Output of a DFT surrogate for materials that may not exist (not simulated directly):

Within ML-r²SCAN, Hf3Zr9C11 (Cm) is found to have a total DOS at the Fermi energy of 0.174 per eV per atom.

rubidium metaarsenite (Pbcm) was studied in ML-r2SCAN shifted to the HSE06 gap, where its Abbe coefficient equals 33.6.